The following values are all machine-learning estimates of the named functional's results, rather than calculations or measurements. Some random noise has been added.

In ML-r²SCAN, the work of adhesion (energy per area to part the interface into relaxed surfaces, leaving the impurity where the energy is lower) associated with Pt (001) on La₂SiO₅ (100) with an amount of F equivalent to 1/2 ML between them (remark: not checked against measurements) is about 0.74 J m⁻².
For the relaxed work of adhesion of Al (111) on LaB₆ (111) with 7.8e14 S atoms per square centimetre trapped beneath the film (remark: this method has passed no lab check, and failed one on pairs that react), ML-r²SCAN+rVV10 yields 0.7 J m⁻².
For reference, the ML-r²SCAN relaxed separation work (lower of the values for leaving the impurity on the film or on the substrate) for Ir (111) bonded to Pd₂Si (112̄1) with S at a coverage of 0.62 ML in between (remark: not checked against measurements) is about 0.7 J m⁻².
Here the relaxed separation work (lower of the values for leaving the impurity on the film or on the substrate) for the Sc (0001)/Ta-terminated Ta₂B (001) boundary decorated with B at an areal density of 2.5 nm^-2 (remark: this method has passed no lab check, and failed one on pairs that react) is given by ML-r²SCAN+rVV10 as 3.9 J m⁻².
